These calculated values have been blurred a little, so none is exact

## monoclinic HfO2, Ti occupying one Hf site immediately neighbouring Lu on the Hf sublattice
approximate HSE06 results
association energy for Lu_Hf(-1) + Ti_Hf(-2) → Lu_Hf–Ti_Hf(-3): -0.35 eV

## α-Al2O3, Zn at a site normally held by Al directly beside Zn at a site normally held by Al
approximate HSE06 results
charge-conserving binding energy for Zn_Al(0) + Zn_Al(+1) → Zn_Al–Zn_Al(+1): 0.12 eV

## rock-salt MgO, one Al atom in place of a host Mg atom in the first coordination shell of Al substituting for Mg
approximate HSE06 results
binding energy evaluated at the valence band's top: -0.48 eV

## monoclinic Ga2O3, Ge on Ga's site next to Ge on Ga's site
approximate HSE06 results
neutral complex dissociation energy: -0.05 eV

## HfZrO4 (Pc), La on the Hf site next to Mg at a Hf site, an ordered alloy
approximate HSE06 results
remark: the host may rearrange around Mg_Hf(0)
stabilization energy of the pair in La_Hf(-1) + Mg_Hf(0) → La_Hf–Mg_Hf(-1): 1.35 eV

## 4H-SiC (P63mc), O_C substitutional defect immediately neighbouring interstitial F
approximate HSE06 results
binding energy at E_F = mid-gap: 3.11 eV

## zinc-blende GaAs, nearest-neighbour configuration of the Si-on-As substitution and the Ga vacancy
approximate HSE06 results
remark: Si_As–v_Ga can rearrange into a lower defect; v_Ga can rearrange into a lower defect
binding energy (Fermi level at the conduction band's bottom): -0.79 eV

## InGaZnO4 (P2/m), empty In lattice site adjacent to Al at a site normally held by Zn, an ordered alloy
approximate HSE06 results
remark: Al_Zn–v_In can rearrange into a lower defect
binding energy associated with Al_Zn(+1) + v_In(-2) → Al_Zn–v_In(-1): 0.73 eV

## C (Fd-3m), Al on C's site next to Sn on C's site
approximate HSE06 results
charge-conserving binding energy for Al_C(0) + Sn_C(0) → Al_C–Sn_C(0): 1.13 eV

## silicon, nearest-neighbor pair of Se in place of one Si atom and B replacing a Si atom
approximate HSE06 results
binding energy when E_F lies at the valence band's top: 0.55 eV

## low quartz (SiO2), substitutional zirconium on the silicon sublattice paired with an oxygen vacancy
approximate HSE06 results
binding energy of the 0 complex: -0.18 eV

## bixbyite Sc2O3, substitutional F on the O site in the first coordination shell of F on the O sublattice
approximate HSE06 results
stabilization energy of the pair in F_O(+1) + F_O(+1) → F_O–F_O(+2): -0.4 eV

## wurtzite GaN (P63mc), nearest-neighbour pair of the Ge_Ga substitutional defect and a single C atom replacing Ga
approximate HSE06 results
binding energy evaluated at mid-gap: -0.33 eV

## w-AlN, nearest-neighbour configuration of interstitial N and interstitial N
approximate HSE06 results
remark: the host may rearrange around N_i–N_i(-4); N_i–N_i(-4) may not be converged
pair binding energy for a Fermi level at the conduction band's bottom: -1.35 eV

## zinc-blende AlAs (F-43m), single Te atom replacing As immediately neighbouring a single O atom replacing As
approximate HSE06 results
remark: the host may rearrange around O_As–Te_As(0)
binding energy evaluated at mid-gap: 0.11 eV

## m-ZrO2, complex of Cl substituting for O and Ge at a Zr site
approximate HSE06 results
binding energy associated with Cl_O(+1) + Ge_Zr(-2) → Cl_O–Ge_Zr(-1): 0.92 eV

## bixbyite In2O3, complex of N replacing an O atom and a Zn_In substitution
approximate HSE06 results
complex binding energy, N_O(+2) + Zn_In(-1) → N_O–Zn_In(+1): 1.61 eV

## rhombohedral LaAlO3, Sr replacing a La atom beside a F atom occupying an O site
approximate HSE06 results
pair binding energy at total charge +1: 0.17 eV

## hexagonal La2O3 (P-3m1), interstitial H atom and the O interstitial side by side
approximate HSE06 results
energy gain upon H_i(+1) + O_i(+1) → H_i–O_i(+2): -0.22 eV

## zinc-blende GaP, Mg atom occupying a Ga site next to a P vacancy
approximate HSE06 results
remark: v_P can rearrange into a lower defect
binding energy associated with Mg_Ga(-1) + v_P(+3) → Mg_Ga–v_P(+2): 1.44 eV

## α-Ge, B_Ge-B_Ge complex
approximate HSE06 results
complex binding energy with E_F at the conduction band's bottom: -1.05 eV

## zinc-blende CdTe (F-43m), V_Cd-V_Cd complex
approximate HSE06 results
remark: v_Cd–v_Cd(0) can rearrange into a lower defect; the host may rearrange around v_Cd–v_Cd(0); v_Cd–v_Cd can rearrange into a lower defect
neutral binding energy: 1.25 eV